Machine-learning estimates, not calculations

P63/mmc Ru(10-10) on P4/mmm Ca3BN3(110) was studied in ML-r2SCAN+rVV10 (remark: this method failed a lab check: work of separation), where its W$_{sep}$ equals 2.6 J/m².